These notes report only estimates from a machine-learned model of what the named methods would give, not calculations or measurements. Some random noise has been added.

The table lists the estimated HSE06 complex binding energy for neutral pair from neutral constituents (> 0 is attractive) for a vacancy of Sb next to interstitial Hf in zinc-blende GaSb (F-43m) as 2.32 eV.
Using estimated r²SCAN, we find that the segregation energy per atom (most stable interface position minus a position inside the semiconductor) for B on a host lattice site at the interface between Ru and Ge(001) (remark: an idealized interface) is about -0.8 eV.
If estimated HSE06 is used for the (Au$_{Ge}$–In$_{Ge}$) defect complex in zinc blende Si$_{0.5}$Ge$_{0.5}$ (ordered alloy phase), the resulting pairing energy for neutral pair from neutral constituents (energy released on pairing) is about 0.4 eV.
Note that the estimated HSE06 interstitial-to-cluster binding energy for a dopant-vacancy complex of composition Sn2V in diamond cubic Si (Fd-3m) after capturing Cr at an interstitial site (remark: all defects neutral) is about 2.14 eV.
Our estimated r²SCAN estimate of the relaxed film-substrate work of separation for TiAl(101) deposited over Si at a dose of 1.1e15 cm^-2 on polar orthorhombic hafnia-type ZrO2(210) (remark: not checked against measurements) is about 1.1 J m-2.
Method: estimated r²SCAN; property: interfacial segregation energy; structure: the Cl_i defect at the boundary between Si(001) and a film of Pt (remark: an idealized interface); value: -3.6 eV.
Turning to the Mo3Si/Si(111) interface with Mg on the Si sublattice (remark: an idealized interface), the estimated r²SCAN dopant segregation energy (best interface site relative to the semiconductor interior, negative if the interface is preferred) amounts to -3.01 eV.
Estimated relaxed separation energy per unit area for a film of Co(0001) on Sr-terminated SrHfO3(101) with 9.0 atoms/nm² of C at the interface (remark: this method failed a lab check: a work of adhesion's change between two substrates) (estimated r²SCAN+rVV10): 1.5 J m-2.
The estimated HSE06 value of the complex binding energy for neutral pair from neutral constituents (isolated defects minus complex) for the C_i–v_P pair in zinc blende GaP is 4.98 eV.
Entry for the Mo interstitial complexed with F at a substitutional site in diamond-cubic Ge: estimated HSE06 pairing energy (energy released on pairing) for neutral defects = 2.26 eV.
Turning to a vacancy of Zr next to Mn on Hf's site in HfZrO4 (Pc, an ordered alloy), the estimated HSE06 pairing energy (neutral defects, > 0 is attractive) amounts to about 1.61 eV.
